Estimates, from a fitted model

# ML-estimated shear modulus [GPa]; ML-estimated enthalpy of formation [eV/atom]
Ca3TaAl2CrO10 = 95 -3.27
Hf3GeSi2 = 93 -0.84
Ba2.99Mg0.01Fe1.96Al0.04Si3O12 = 43.1 -2.96
NbMoAu = 80 -0.11
La0.9Eu0.1 = 14.2 -0.05
Co2MnSn0.22Si0.78 = 101 -0.38
Pm0.96Ba0.04 = 16.2 -0.03
FeRhF6 = 33.2 -2.14